NbMoBC(010) (space group Cmcm, #63) was studied in an ML model of the study of adsorption in HSE06 (starting from r²SCAN's structures), where its adsorption energy E_ads of H at the HSE06 level equals 0.04 eV. The (0001) surface of Ir3Ni (space group P63/mmc) was studied in an ML model of the study of adsorption in HSE06 (starting from r²SCAN's structures), where its E_ads of CO (HSE06) equals -2.04 eV.